Estimated by a model fitted to DFT

Calculations on a VB2(10-11)/Ca(111) junction with ML-estimated r2SCAN+rVV10 yield a work of separation of 2.28 J/m².
Calculations on Pm-3m LuMg(100) on P-6m2 WC(10-10) with ML-estimated r2SCAN+rVV10 yield a work of separation of 4.2 J/m².
Calculations on a Ca(111)/Ti2Se(010) junction with ML-estimated r2SCAN+rVV10 yield a work of separation of 1.74 J/m².
Calculations on P63/mmc AuSn(10-11) on P43212 ZnP2(001) with ML-estimated r2SCAN+rVV10 (remark: this method failed a lab check: work of separation) yield a work of separation of 0.88 J/m².
With ML-estimated r2SCAN+rVV10, we obtain for a LuNbO4(010)/Ag2BaSnS4(001) junction a work of separation of 0.47 J/m².
With ML-estimated r2SCAN+rVV10, we obtain for a cubic LaAlO3(100)/BiOF(001) junction a work of separation of 1.81 J/m².
With ML-estimated r2SCAN+rVV10, we obtain for a Pt3Sn(111)/TiO2-terminated cubic perovskite-structured BaTiO3(001) stack (remark: this method failed a lab check: a work of adhesion's change between two substrates) a work of separation of 1.1 J/m².
Calculations on a TiO(201)/tetragonal BaTiO3(110) junction with ML-estimated r2SCAN+rVV10 (remark: this method failed a lab check: work of separation) yield a work of separation of 2.17 J/m².
With ML-estimated r2SCAN+rVV10, we obtain for a Hf3Te2(001)/hexagonal NbN(10-11) junction a work of separation of 1.62 J/m².
With ML-estimated r2SCAN+rVV10, we obtain for a TiTe2(0001)/TlSbTe2(10-14) junction (remark: this method failed a lab check: work of separation) a work of separation of 0.32 J/m².
With ML-estimated r2SCAN+rVV10, we obtain for a tetragonal YSi2(001)/SiGe(110) junction (remark: this method failed a lab check: work of separation) a work of separation of 1.76 J/m².
Calculations on a TiN(001)/B-terminated aluminium diboride-structured YB2(0001) stack with ML-estimated r2SCAN+rVV10 (remark: this method has passed no lab check, and failed one on pairs that react) yield a work of separation of 3.31 J/m².